Estimated by a model fitted to DFT

Q: What does estimated r2SCAN+rVV10 give for cubic CoSi$_2$(111) deposited on trigonal Ti$_3$O(0001)?
A: The work of separation is 4.3 J/m².

Q: What does estimated r2SCAN+rVV10 give for I4/mmm Pt2Si(112) on P21/m TiS3(001) (remark: this method failed a lab check: work of separation)?
A: The work of separation is 0.7 J/m².

Task: estimate the estimated r2SCAN+rVV10 result for Fm-3m Ir(111) on P4/mmm NbIr(101).
Answer: work of separation 5.2 J/m²

Task: estimate the estimated r2SCAN+rVV10 result for tetragonal TiAlN$_2$(110) [rock salt (100)] deposited on fcc Au(100).
Answer: work of separation 1.9 J/m²

Task: estimate the estimated r2SCAN+rVV10 result for L21 Co$_2$MnAl(100) deposited on orthorhombic LaOS(201) (remark: this method failed a lab check: work of separation).
Answer: work of separation 1.9 J/m²

Q: What does estimated r2SCAN+rVV10 give for Fe(110) on HfSi2(111) (C49 structure) (remark: this method has passed no lab check, and failed one on pairs that react)?
A: The work of separation is 4 J/m².

Q: What does estimated r2SCAN+rVV10 give for tetragonal TaP(001) deposited on cubic CdTe(110) (remark: this method failed a lab check: work of separation)?
A: The work of separation is 2.1 J/m².

Task: estimate the estimated r2SCAN+rVV10 result for B2 TiTc(111) deposited on cubic Nb$_3$Sn(100).
Answer: work of separation 5 J/m²

Q: What does estimated r2SCAN+rVV10 give for tetragonal BaHfN$_2$(001) deposited on wurtz-kesterite Ag$_2$ZnSiS$_4$(010)?
A: The work of separation is 0.8 J/m².

Task: estimate the estimated r2SCAN+rVV10 result for hexagonal LiPd(10$\bar{1}$1) deposited on cubic LuPd(111).
Answer: work of separation 2.5 J/m²

Q: What does estimated r2SCAN+rVV10 give for Cmc21 Rb2S3(010) on Pmc21 AlGaN2(100) [wurtzite (11-20)]?
A: The work of separation is 0.7 J/m².

Q: What does estimated r2SCAN+rVV10 give for cubic TiW(111) [bcc (111)] deposited on tetragonal YSi$_2$(101)?
A: The work of separation is 4.4 J/m².

Q: What does estimated r2SCAN+rVV10 give for Cu$_3$Au(111) bonded to rock salt-type NaCl(001) (remark: this method failed a lab check: a work of adhesion's change between two substrates)?
A: The work of separation is 0.4 J/m².

Task: estimate the estimated r2SCAN+rVV10 result for Cmcm ZrGe2(010) on I41/a BaMoO4(001) (remark: this method failed a lab check: work of separation).
Answer: work of separation 1 J/m²

Q: What does estimated r2SCAN+rVV10 give for NiAl(110) bonded to ilmenite-type ZnTiO$_3$(0001) (remark: this method failed a lab check: a work of adhesion's change between two substrates)?
A: The work of separation is 1.2 J/m².

Task: estimate the estimated r2SCAN+rVV10 result for hexagonal Nb$_5$N$_6$(10$\bar{1}$0) deposited on hexagonal WC(10$\bar{1}$0).
Answer: work of separation 3.7 J/m²

Q: What does estimated r2SCAN+rVV10 give for B20 PdGa(110) deposited on rhombohedral SrCN$_2$(01$\bar{1}$2) (remark: this method failed a lab check: work of separation)?
A: The work of separation is 0.8 J/m².

Task: estimate the estimated r2SCAN+rVV10 result for tetragonal Sn(110) deposited on cubic InAs(110) (remark: this method failed a lab check: work of separation).
Answer: work of separation 0.9 J/m²

Q: What does estimated r2SCAN+rVV10 give for rutile RuO$_2$(110) deposited on rhombohedral AgScO$_2$(01$\bar{1}$2) (remark: this method failed a lab check: work of separation)?
A: The work of separation is 1.8 J/m².

Q: What does estimated r2SCAN+rVV10 give for tetragonal CuMnAs(001) deposited on rhombohedral SrSn$_2$As$_2$(0001)?
A: The work of separation is 1.4 J/m².

Task: estimate the estimated r2SCAN+rVV10 result for cubic TiC(100) deposited on tetragonal PrOI(001) (remark: this method failed a lab check: work of separation).
Answer: work of separation 0.3 J/m²

Task: estimate the estimated r2SCAN+rVV10 result for hexagonal K$_3$Bi(0001) deposited on rhombohedral RbTmO$_2$(0001).
Answer: work of separation 0.6 J/m²

Task: estimate the estimated r2SCAN+rVV10 result for HfO$_2$(010) (Pbca) deposited on orthorhombic BaBr$_2$(100).
Answer: work of separation 1.2 J/m²

Task: estimate the estimated r2SCAN+rVV10 result for I4/mcm CuAl2(110) on I-42d MgSiAs2(001) (remark: this method failed a lab check: work of separation).
Answer: work of separation 1.5 J/m²